These calculated values have been blurred a little, so none is exact.

Approximate r2SCAN+rVV10 with HSE06 band edges valence band step from BiTeCl to PtO2 for the bismuth tellurochloride/platinum dioxide vdW heterojunction (remark: this method failed a lab check: barrier for holes): about -1.53 eV.
For the segregation energy at the most favourable site of gallium in ruthenium at 800 K, approximate r2SCAN meta-GGA yields -0.98 eV.
When the complex formed by substitutional Hf on the La site and substitutional N on the O site in hexagonal La2O3 (remark: a level of Hf_La–N_O(-1) may be missing) is treated with approximate HSE06 hybrid DFT, the (-1/0) acceptor level above the valence band is 5.05 eV.
Approximate HSE06 hybrid DFT predicts the complex binding energy (energy cost of separating the pair) for neutral defects for the complex formed by substitutional N on the O site and substitutional Ta on the Sn site in rutile SnO2 to be 0.95 eV.
The approximate HSE06 hybrid DFT value of the complex binding energy (energy cost of separating the pair) for neutral defects for the complex formed by substitutional F on the O site and substitutional Mg on the Al site in alpha-Al2O3 is 8.4 eV.
With approximate r2SCAN meta-GGA, the segregation energy at the most favourable site for indium in ruthenium at 400 K is -0.96 eV.
For the metastable (-3/-2) triple acceptor level below the conduction band for the complex formed by substitutional C on the Al site and substitutional Ti on the Al site in α-Al2O3 (R-3c) (remark: C_Al–Ti_Al(-3) has rearranged away from the named sites), the approximate HSE06 hybrid DFT value is 2.4 eV.
The approximate r2SCAN meta-GGA functional places the (-3/-2) triple acceptor level above the valence band for the complex formed by substitutional C on the Si site and substitutional Ti on the Si site in β-Si3N4 at 4.40 eV.
Going by approximate r2SCAN+rVV10 with HSE06 band edges, the conduction band step from Li2S to Sb2Se3 for orthorhombic antimony selenide (100) grown on cubic lithium sulfide (110) should be about -1.93 eV.
The approximate HSE06 hybrid DFT result for the segregation energy from bulk GaN of C replacing N at the interface between Al0.25Ga0.75N and the GaN(0001) substrate (2.85×10¹⁴ per cm²) is about -0.03 eV.
When the complex formed by substitutional F on the O site and the O vacancy in rock-salt MgO (remark: at or just beyond a band edge in HSE06) is treated with approximate PBE0, the (0/+1) donor level above the valence band is about 7.04 eV.
[approximate r2SCAN meta-GGA] The rigid work of separation for a Zr3La gate on silica (remark: a learned potential made the glass) is about 2.24 J/m2.
In the case of Si0.5Ge0.5 contacted by amorphous Ti0.62(Si,Ge)0.38 (sample 1) with B in place of Ge at site 3 of plane 2 (neighboring atoms: 2 Ge, 2 Si), the E_seg (bulk → site) from approximate HSE06 with spin–orbit coupling is about 0.27 eV.
